Machine-learning estimates, not calculations

Within surrogate r2SCAN+rVV10, P3112 V6C5(0001) on P-3m1 Sb2Te(0001) is found to have an interfacial work of separation of 1.21 J m-2.

Al(001)/CuAl2-structured Ni<sub>2</sub>B(101) was studied in surrogate r2SCAN+rVV10 (remark: this method has passed no lab check, and failed one on pairs that react), where its interfacial work of separation equals 4.04 J m-2.

the 4H SiC(0001)A/Pnnm FeAs<sub>2</sub>(001) interface was studied in surrogate r2SCAN+rVV10, where its interfacial work of separation equals 3.08 J m-2.

Within surrogate r2SCAN+rVV10, the P2<sub>1</sub>/m Ta<sub>2</sub>Se<sub>3</sub>(10-1)/Fm-3m ZrC(100) interface is found to have an interfacial work of separation of 0.96 J m-2.

the Fm-3m NdSb(100)/P4/mmm CuAu(001) interface was studied in surrogate r2SCAN+rVV10, where its interfacial work of separation equals 2.04 J m-2.

Within surrogate r2SCAN+rVV10, the I4/mmm Gd<sub>2</sub>BiO<sub>2</sub>(103)/R-3m Ca<sub>2</sub>AsI(0001) interface (remark: this method failed a lab check: work of separation) is found to have an interfacial work of separation of 0.33 J m-2.

Within surrogate r2SCAN+rVV10, C2/m TiO(20-1) on P6/mmm LaGa2(10-11) is found to have an interfacial work of separation of 1.51 J m-2.

Within surrogate r2SCAN+rVV10, Ca(111)/Si-terminated W5Si3-structured W<sub>5</sub>Si<sub>3</sub>(110) (remark: this method has passed no lab check, and failed one on pairs that react) is found to have an interfacial work of separation of 2.23 J m-2.

Within surrogate r2SCAN+rVV10, the P2<sub>1</sub>3 PdGa(110)/Fm-3m Cu(110) interface is found to have an interfacial work of separation of 3.13 J m-2.

the Cmc2<sub>1</sub> SrBi<sub>2</sub>Ta<sub>2</sub>O<sub>9</sub>(100)/Fd-3m MgIn<sub>2</sub>S<sub>4</sub>(100) interface was studied in surrogate r2SCAN+rVV10, where its interfacial work of separation equals 1.2 J m-2.

Within surrogate r2SCAN+rVV10, the P6<sub>3</sub>/mmc Lu(0001)/F-43m GaN(111)A interface (remark: this method failed a lab check: work of separation) is found to have an interfacial work of separation of 4.46 J m-2.

Within surrogate r2SCAN+rVV10, the Pm-3n W(110)/R-3m LiPb(11-20) interface is found to have an interfacial work of separation of 2.4 J m-2.

Within surrogate r2SCAN+rVV10, Im-3 IrSb3(110) on C2/c SrAl4O7(001) is found to have an interfacial work of separation of 1.3 J m-2.

Within surrogate r2SCAN+rVV10, the P6<sub>3</sub>/mmc Hf(0001)/P6<sub>3</sub>/mcm Y<sub>5</sub>Ge<sub>3</sub>(0001) interface is found to have an interfacial work of separation of 2.9 J m-2.

the Pm-3m HfRu(110)/P6<sub>3</sub>/mmc Mg(0001) interface was studied in surrogate r2SCAN+rVV10, where its interfacial work of separation equals 2.44 J m-2.

the P6<sub>3</sub>/mcm Ti<sub>5</sub>Si<sub>3</sub>(10-10)/Pm-3m TbMg(100) interface was studied in surrogate r2SCAN+rVV10, where its interfacial work of separation equals 2.93 J m-2.

Within surrogate r2SCAN+rVV10, the P-62m CaAgP(0001)/R-3m Ba<sub>2</sub>NF(01-12) interface is found to have an interfacial work of separation of 1.23 J m-2.

Within surrogate r2SCAN+rVV10, the I-42d ZnSnAs<sub>2</sub>(101)/F-43m CuI(110) interface is found to have an interfacial work of separation of 0.46 J m-2.

the I-42d CuInSe<sub>2</sub>(103)/P-4m2 InGaAs<sub>2</sub>(100) [zincblende (110)] interface was studied in surrogate r2SCAN+rVV10, where its interfacial work of separation equals 0.8 J m-2.

Fm-3m Cu(111) on C2/c Y2SiO5(20-1) was studied in surrogate r2SCAN+rVV10 (remark: this method failed a lab check: work of separation), where its interfacial work of separation equals 0.98 J m-2.

Within surrogate r2SCAN+rVV10, Ni(111)/Si-terminated A15-structured V<sub>3</sub>Si(111) (remark: this method has passed no lab check, and failed one on pairs that react) is found to have an interfacial work of separation of 4.38 J m-2.

the P6<sub>3</sub>/mmc Mg(10-11)/C2/c Ta<sub>2</sub>O<sub>5</sub>(100) interface was studied in surrogate r2SCAN+rVV10 (remark: this method failed a lab check: work of separation), where its interfacial work of separation equals 0.87 J m-2.

Within surrogate r2SCAN+rVV10, the P6<sub>3</sub>/mmc VP(10-10)/P6<sub>3</sub>/mmc ZrNi<sub>3</sub>(0001) interface is found to have an interfacial work of separation of 3.48 J m-2.

the I4<sub>1</sub>/amd Sn(110)/P4/mmm TiAl(101) interface was studied in surrogate r2SCAN+rVV10, where its interfacial work of separation equals 2.07 J m-2.